Properties predicted by machine learning for known or invented materials (not simulated directly)

With ML-r2SCAN, we obtain for the (1 1 0) facet of ScP (Fm-3m) a tensile surface stress averaged over directions of 0.97 N/m.